Estimates from a network trained on simulations for known or invented materials.

With ML-r²SCAN+rVV10, we obtain for Sn2Si2Te5 in P4_2/nmc a hole effective mass in the ab plane of 0.3 mₑ.